compound, symmetry, functional, free-carrier plasma energy without interband screening [eV]
SbSc₆Te, "Pm3̄, No. 200", ML-DFT-r2SCAN, 2.36
CaY₂Zn₆, "P6/mmm, No. 191", ML-DFT-r2SCAN, 4.91
BBaIr₂Zn₂, "P4/mmm, No. 123", ML-DFT-r2SCAN, 3.70
Ga₂Mg₄Na, "P2₁/c, No. 14", ML-DFT-r2SCAN, 3.49
Au₁₀Ca₂La₆Ni, "R3m, No. 160", ML-DFT-r2SCAN, 3.11
TiNiPt2, I4/mmm, ML-DFT-r2SCAN, 4.20
Ag₂BaIn₂, "Pnma, No. 62", ML-DFT-r2SCAN, 3.57
AsNbZr, "Pnma, No. 62", ML-DFT-r2SCAN, 3.17
AuSc₅Se₄, "I4/m, No. 87", ML-DFT-r2SCAN, 1.97
Hf₆NSb₂, "C2/m, No. 12", ML-DFT-r2SCAN, 2.97
GaHfPdPt, "F4̄3m, No. 216", ML-DFT-r2SCAN, 5.01
Ba₂Ge₃Pd₄Zn, "P4̄m2, No. 115", ML-DFT-r2SCAN, 4.13
Bi₂Te, "I4/mmm, No. 139", ML-r²SCAN+rVV10, 6.86
Sr2CaSi3Ag4, Pmmm, ML-DFT-r2SCAN, 3.97
Au₃Bi₄Sc₂Y, "P4̄m2, No. 115", ML-r²SCAN+rVV10, 2.35
Ge₁₄Ru₁₀Si₆Y₉, "C2/m, No. 12", ML-DFT-r2SCAN, 2.13